The room-temperature ML-estimated melting point for YbNi is approximately 1221 K.